Surrogate-model predictions

Within estimated r²SCAN+rVV10, antimony (0001) grown on platinum (110) is found to have an interfacial work of separation of 2.6 J m⁻².
Within estimated r²SCAN+rVV10, Cu3Sn (021) grown on PrMg (100) is found to have an interfacial work of separation of 2.4 J m⁻².